# Surrogate-model predictions for possibly hypothetical materials (not first-principles results)

Calculations on a (001) slab of monoclinic BiLaS₃ in P2₁/c, No. 14 with ML-r2SCAN yield an ionization potential of 5.38 eV.
Calculations on Sc₃InN (110) deposited on SiGe (110), coincidence cell 2 with ML-r2SCAN+rVV10 (remark: this method failed a lab check) yield a work of separation of 2.39 J/m².
Calculations on orthorhombic Ge₃O₁₂Y₄ in Pmma, No. 51 with ML-r2SCAN yield a mean lattice thermal conductivity with one isotope of each element at 300 K by the Boltzmann equation in r2SCAN of 6.3 W/(m K).
Calculations on monoclinic OPTa in P2₁/c, No. 14 with ML-PBEsol yield an estimated band gap of 0.11 eV.
Calculations on a (100) slab of perovskite MnNdO₃ with ML-r2SCAN yield a surface energy of 1.18 J/m².
Calculations on monoclinic Br₆Cs₃Pu in P2₁/c, No. 14 with ML-r2SCAN+U+rVV10 yield a mean electron effective mass of 42 electron masses.
With ML-r2SCAN, we obtain for amorphous N82P18 (remark: a learned potential made the glass; the modulus is about 15% above a fully relaxed glass's) a Young's modulus of 51.2 GPa.
With ML-DD-RSH-CAM, we obtain for tungsten substituting for tantalum (W_Ta) in monoclinic O₃RbTa in C2/m, No. 12 (remark: further charges may be stable) a transition level above valence band (0/-1) of 5.97 eV.
Calculations on orthorhombic Bi₆K₁₈Li₆Mg₃P₄ in Pmn2₁, No. 31 with ML-r2SCAN (remark: without LO-TO splitting) yield a highest zone-center phonon frequency of 478 cm⁻¹.
With ML-r2SCAN, we obtain for a-Si₀.₆₁La₀.₃₉Ox (remark: a learned potential made the glass) a formation energy of -3.26 eV/atom.
Calculations on a (110) slab of orthorhombic AuV₂Zn in Ama2, No. 40 with an ML model of the study of adsorption in HSE06+D4 (starting from r2SCAN's structures) yield an adsorption energy of H by HSE06+D4 of -0.98 eV.
With ML-HSE06 + spin-orbit coupling, we obtain for In0.5625Ga0.4375As/In0.5625Al0.4375As on AlSb(001) (remark: this method failed a lab check) a hole barrier from the first layer into the second of 0.23 eV.
With ML-r2SCAN, we obtain for trigonal EuGeO₆Sb in P312, No. 149 a shear modulus of 71 GPa.
Calculations on the V (110)/YTaO₄ (1̄11) interface with ML-r2SCAN+rVV10 (remark: this method failed a lab check) yield a work of separation of 2.22 J/m².
Calculations on bilayer ZrTe₂ with ML-r2SCAN+rVV10 (remark: this method failed a lab check) yield a work of separation of 0.323 J/m².
With ML-r2SCAN with HSE06 band edges, we obtain for titanium substituting for niobium (Ti_Nb) in monoclinic N₃NbSr₂ in C2/c, No. 15 (remark: further charges may be stable) a transition level above valence band (0/-1) of 0.72 eV.